These calculated values have been blurred a little, so none is exact

approximate HSE06 hybrid DFT predicts that a calcium–calcium defect pair (Ca<sub>Hf</sub>–Ca<sub>Hf</sub>) in monoclinic HfO<sub>2</sub> (remark: the host may rearrange around Ca_Hf–Ca_Hf(0); the host may rearrange around Ca_Hf(0)) has an E<sub>b</sub> (neutral pair from neutral constituents, energy released on pairing) of 0.5 eV.